Predictions of a model fitted to DFT:

With ML-r²SCAN, we obtain for O6 Sb1 Sr1 Ta1 [P3] a mh* along c of 8.4 m_e.

Calculations on Cr1 F7 W1 [P21] with ML-r2SCAN+U+rVV10 yield a mh* along c of 13.3 m_e.

With ML-r2SCAN+rVV10, we obtain for Al1 As1 O4 Sn1 [Pbam] a mh* along c of 1.46 m_e.

With ML-r2SCAN+rVV10, we obtain for Br1 K1 [I4/mmm] a mh* along c of 2.66 m_e.